Estimates from a network trained on simulations for real and hypothetical materials (not calculations):

With ML-DFT-HSE06, we obtain for orthorhombic Ca2WO5 [Pnma] (remark: without LO-TO splitting) a maximum zone-center phonon frequency (no LO-TO splitting) of 922 1/cm. Calculations on neutral V_N in trigonal CdZnHf4N3 [P3m1] (under nitrogen-rich conditions) with ML-DFT-r2SCAN yield a formation energy E_f of 3.8 eV. Calculations on BaLa15In7Ir [Cmcm] with ML-r²SCAN+rVV10 yield a heat of formation of -0.5 eV atom⁻¹. With ML-HSE06 + SOC, we obtain for the junction between In0.125Ga0.875As0.6875P0.3125 and In0.875Al0.125As0.6875P0.3125, (001) orientation, at the in-plane lattice constant of GaAs (remark: this method failed a lab check) a VBM of In0.125Ga0.875As0.6875P0.3125 relative to In0.875Al0.125As0.6875P0.3125 of -0.2 eV. Calculations on orthorhombic VCo2B4 [Immm] with ML-DFT-r2SCAN yield a heat of formation of -0.5 eV atom⁻¹. Calculations on a dilute Ba dopant in fcc Ga with ML-DFT-r2SCAN yield a solution enthalpy referenced to the pure solute element of 1.4 eV. Calculations on tetragonal Ba2PdCu3Sn4 [P-4m2] with ML-DFT-r2SCAN yield a heat of formation of -0.4 eV atom⁻¹. Calculations on monoclinic C18H13Br2Cl [C2] with ML-r²SCAN+rVV10 (remark: without LO-TO splitting) yield a maximum zone-center phonon frequency (no LO-TO splitting) of 3155 1/cm. With ML-r²SCAN+rVV10, we obtain for rhombohedral Gd3InO6 [R-3] an effective mass (holes) of 5 mₑ. Calculations on Cu(111)/α-cristobalite-structured SiO2(001) with ML-r²SCAN+rVV10 (remark: this method failed a lab check) yield a work of separation of 1.6 J/m². Calculations on cubic Ce3La [Pm-3m] with ML-DFT-r2SCAN yield a predicted E_gap of 0.0 eV. Calculations on an Ag(100)/hexagonal GaN(0001)A Schottky contact with ML-r²SCAN+rVV10 with HSE06 band edges (remark: this method failed a lab check) yield an E_c − E_F at the interface of 1.0 eV. Calculations on an amorphous SiO2–HfO2 dielectric stack incorporating a layer of Zr–Tl–O with cation fractions of 75% Zr and 25% Tl with ML-DFT-r2SCAN (remark: a learned potential made the glass; this method failed a lab check; the HfO2 is largely crystalline) yield a threshold voltage shift ΔV_th of -0.35 V. With ML-DFT-r2SCAN, we obtain for orthorhombic CaCuAg4 [Cmcm] an ω_p of 5.7 eV. With ML-DFT-r2SCAN, we obtain for the (110) tetragonal ordered LiI0.5Cl0.5 surface [P4/mmm] an E_vac − E_VBM of 6.4 eV. Calculations on Rb2CaI2Br2 [I4/mmm] with ML-r²SCAN+rVV10 yield an electron band mass of 0.4 mₑ. Calculations on the ZrGe2/InAlP2(001) interface with ML-DFT-r2SCAN yield an interfacial energy γ of -0.1 J/m². With ML-DFT-HSE06, we obtain for rhombohedral Ba2KRuO6 [R3] a high-frequency dielectric constant of 5.4. With ML-DFT-r2SCAN, we obtain for tetragonal Y8Ga3Co3PdPt [P41] a rigidity modulus of 38 GPa. Calculations on AgScS2 [Fd-3m] with ML-r²SCAN and r²SCAN+rVV10 yield an ε(0) of 22. Calculations on Li5La3Y2Te10 [P213] with ML-r²SCAN+rVV10 yield an electron band mass of 1.5 mₑ. With ML-DFT-r2SCAN, we obtain for the (112) surface of Nb2Rh9Te2 [I4mm] a work function of 4.4 eV. With ML-r²SCAN+rVV10, we obtain for 1L-BiOI contacted by TaN(100) an ideal work of separation (unrelaxed) of 0.9 J/m². With ML-DFT-r2SCAN, we obtain for the (10-11) hexagonal Zr2BiP surface [P63/mmc] a surface energy σ of 1.3 J/m². With ML-r²SCAN+rVV10, we obtain for a neutral Sb vacancy in Rb3BiSb6Se12 [P-3] (Sb-rich) a formation energy E_f of 1.9 eV. With ML-DFT-r2SCAN, we obtain for a-B0.25P0.6H0.15 (density 2.062 g/cm³) (remark: a learned potential made the glass) a static dielectric constant of 13. Calculations on tetragonal MnIrCo2 [P4/mmm] with ML-DFT-PBEsol yield an electron-phonon resistivity at 300 K of 15 micro-ohm cm. Calculations on neutral V_O in orthorhombic CaThMgSnO6 [Pnma] (under oxygen-rich conditions) with ML-DFT-r2SCAN yield a formation energy E_f of 4.9 eV. With ML-DFT-HSE06, we obtain for tetragonal Li7O2Cl3 [I4/mmm] a high-frequency dielectric constant of 2.9. Calculations on N_O in orthorhombic TeO2 [Pbca] with ML-r²SCAN+rVV10 with HSE06 band edges (remark: further charges may be stable) yield a (0/−) level relative to the valence band maximum of 1.0 eV. With ML-r²SCAN with HSE06 band edges, we obtain for IrSi on GaAs(110) (remark: this method failed a lab check) an E_c − E_F at the interface of 0.7 eV. Calculations on the (001) monoclinic V2GeSeAs2 surface [P21/m] with an ML model of the study of adsorption in HSE06 (starting from r²SCAN's structures) yield a H adsorption energy (HSE06) of -0.2 eV.